Learned estimates of DFT results for possibly hypothetical materials (not simulated directly):

Crystal  Theory  n-type Schottky barrier height [eV]
Zn(0001) on top of Li₃PO₄(010)  ML-r2SCAN+rVV10 with HSE06 band edges  4.3
Rh(111) on top of YVO₄(110)  ML-r2SCAN+rVV10 with HSE06 band edges  0.7